Please note that all values here are machine-learned estimates of the indicated method's results, not actual calculations or measurements. Some random noise has been added.

For the interfacial work of separation of Au(001) on zircon-type ZrSiO4(101) with F at an areal density of 10.2 nm^-2 between them (remark: not checked against measurements), surrogate r2SCAN yields 1.36 J/m².
The surrogate r2SCAN number for the segregation energy per dopant atom of the YSi/Ge(110) heterointerface hosting an extra Cu atom between lattice sites (remark: an idealized interface) is -1.5 eV.
The value we adopt for the surrogate r2SCAN+rVV10 film-substrate work of separation (including relaxation, with the impurity remaining on the surface where it is more stable) of the Ta(110)-on-MgO(110) (rock salt structure) interface carrying Mn impurities at 1.3e15 cm⁻² (remark: this method failed a lab check: a work of adhesion's change between two substrates) is about 2.9 J/m².
The surrogate HSE06 functional places the pairwise binding energy for the first-neighbour pair formed by the Nb_i defect and the In_Si substitutional defect in SiGe, ordered as zinc blende (the real alloy is random) (remark: all defects neutral) at 1.34 eV.
What does surrogate r2SCAN give for the relaxed film-substrate work of separation of the interface between Bi(0001) and Pd2Si(0001) (Fe2P structure) containing F impurities at 5.5e14 cm⁻² (remark: not checked against measurements)? 0.4 J/m².
When a single Pt interstitial at the plane of contact between NbPt2 and Si(111) (remark: an idealized interface) is treated with surrogate r2SCAN, the interface segregation energy is -2.32 eV.
The entry for the NiAl(110)-on-B-ended ZrB2(0001) (aluminium diboride structure) interface carrying Cl at a coverage of 1/2 ML (remark: this method has passed no lab check, and failed one on pairs that react) records the surrogate r2SCAN+rVV10 relaxed separation work as 0.6 J/m2.
System: substitutional H on the S site with Be occupying one Mo site as its nearest neighbour in monolayer MoS2 (remark: all defects neutral); functional: surrogate HSE06; binding energy: 1.6 eV.
When the Cr(110)-on-B-ended aluminium diboride-type ScB2(11-21) interface carrying Si impurities at 9.5e14 cm⁻² (remark: this method has passed no lab check, and failed one on pairs that react) is treated with surrogate r2SCAN+rVV10, the film-substrate work of separation (including relaxation, with the impurity remaining on the surface where it is more stable) is 2.81 J/m².
The table lists the surrogate r2SCAN segregation energy (negative when the best interface site is more stable than a site inside the semiconductor) for P substituting for Si where Rh2Sn meets Si(111) (remark: an idealized interface) as about -0.6 eV.
